About these data: all values are estimated by a machine-learned model of the named method and are neither calculated nor measured. Some random noise has been added.

With exchange and correlation described by surrogate HSE06, the association energy (energy released on pairing, with all species neutral) for a defect pair in bixbyite In2O3 with Sb substituting for O next to Na at an interstitial site is 0.9 eV.
Surrogate HSE06 pair dissociation energy (energy needed to split the neutral pair into isolated neutral defects) for a single Ni interstitial next to one vanadium atom in an interstitial position in BeO (P63mc): about 1.4 eV.
Surrogate HSE06 defect-pair binding energy (all species neutral, positive for attraction) for the Si-on-S substitution and an extra S atom on the monolayer in adjacent positions in the monolayer MoS2 lattice: about 2.4 eV.
Surrogate HSE06 binding energy (cost of moving the two defects far apart, all species neutral) for Si occupying one O site next to the Re-on-Cu substitution in cuprite Cu2O: 2.0 eV.
Turning to substitutional Sr on the W site next to a single Al interstitial in bulk 2H-WSe2, the surrogate HSE06 defect-pair binding energy (all species neutral, positive for attraction) amounts to 2.5 eV.
The surrogate HSE06 value of the pair binding energy for the Bi_B substitutional defect immediately neighbouring the Zn_i defect in BAs (remark: all defects neutral) is about -0.1 eV.
Here the complex binding energy (sum of the two neutral formation energies minus that of the neutral pair) for a defect pair in 4H-SiC with Hf on the Si sublattice next to an extra Sc atom between lattice sites is given by surrogate HSE06 as 0.26 eV.
Within the surrogate HSE06 approximation, the pairing energy (isolated neutral defects minus neutral pair, positive if bound) for the nearest-neighbour configuration of Cr substituting for Sc and Ag on the Sc sublattice in bixbyite Sc2O3 takes the value about 1.32 eV.
For Cr at an interstitial site in the first coordination shell of the V_Sc defect in Sc2O3 (remark: all defects neutral), we find the surrogate HSE06 defect-defect binding energy to be 9.4 eV.
In this work, the complex binding energy (sum of the two neutral formation energies minus that of the neutral pair) for a complex of Pt on the Ce sublattice and C at a site normally held by O at nearest-neighbour separation in fluorite CeO2 at the surrogate HSE06 level is 4.0 eV.
